Machine-learning estimates, not calculations

ML-predicted HSE06 predicts that the Mg_B-Mn_B complex in bulk hexagonal BN (remark: shallow levels aren't counted) has a ε(0/-1) referenced to the valence band edge of 2.78 eV.
ML-estimated HSE06 gives the nearest-neighbour configuration of substitutional Sn on the Si site and Lu substituting for Si in β-Si3N4 (remark: shallow levels aren't counted) a -1/-2 level relative to the VBM of 5.4 eV.
surrogate HSE06 gives Li on Zr's site next to Li on Zr's site in monoclinic ZrO2 (remark: shallow levels aren't counted) a location of ε(0/-1) above the valence band edge of 1.13 eV.
ML-HSE06 predicts that a single Co interstitial immediately neighbouring the Ti-on-Hf substitution in monoclinic HfO2 (space group P21/c) (remark: shallow levels aren't counted) has a transition level above valence band (+1/0) of 3.42 eV.
surrogate HSE06 predicts that B on the Ga sublattice adjacent to one Mn atom in an interstitial position in wurtzite GaN (remark: shallow levels aren't counted) has a thermodynamic +1/0 level above the valence band of 2.61 eV.
estimated HSE06 predicts that the Fe_i defect immediately neighbouring the Se_Si substitutional defect in silicon (remark: shallow levels aren't counted) has a (+1/0) level measured from the valence band maximum of 0.76 eV.
ML-predicted HSE06 predicts that the first-neighbour pair formed by B occupying one C site and Cl occupying one C site in 3C-SiC (remark: shallow levels aren't counted) has a position of the +2/+1 level above the VBM of 1.78 eV.
ML-HSE06 predicts that a single Ga atom replacing Si paired with substitutional Sn on the Si site at nearest-neighbour distance in alpha-quartz SiO2 (space group P3221) (remark: shallow levels aren't counted) has a location of ε(+1/0) above the valence band edge of 0.16 eV.
estimated HSE06 predicts that rhenium on the aluminum site next to yttrium replacing an aluminum atom in α-Al2O3 (remark: shallow levels aren't counted) has a thermodynamic charge transition level (+1/0) from the valence band of 4.61 eV.
estimated HSE06 predicts that one Sr atom in place of a host Zr atom next to the Fe interstitial in Hf0.5Zr0.5O2 in hafnia's polar orthorhombic form, with Hf and Zr in alternate (001) planes (remark: shallow levels aren't counted) has a transition level above valence band (-1/-2) of 3.98 eV.
ML-predicted HSE06 gives P on C's site next to interstitial Be in cubic diamond (C) (remark: shallow levels aren't counted) a E(+2/+1) − E_VBM of 1.99 eV.
surrogate HSE06 predicts that Mo on Ga's site next to interstitial Ga in β-Ga2O3 (remark: shallow levels aren't counted) has a +5/+4 charge-state transition energy above the VBM of 1.17 eV.
ML-HSE06 gives the Br_O-In_Ti complex in rutile TiO2 (remark: shallow levels aren't counted) a +4/+2 charge-state transition energy above the VBM of 0.34 eV.
ML-estimated HSE06 predicts that the Mo_Ge-Y_Ge complex in α-quartz GeO2 (space group P3121) (remark: shallow levels aren't counted) has a location of ε(0/-1) above the valence band edge of 3.96 eV.
estimated HSE06 gives interstitial F beside Si on the Zn site in InGaZnO4 (space group P2/m) (an ordered alloy) (remark: shallow levels aren't counted) a +2/+1 level, VBM-referenced of 0.14 eV.
ML-predicted HSE06 predicts that Be at a site normally held by Zn immediately neighbouring Sb occupying one Zn site in zinc-blende ZnS (remark: shallow levels aren't counted) has a transition level above valence band (0/-1) of 2.54 eV.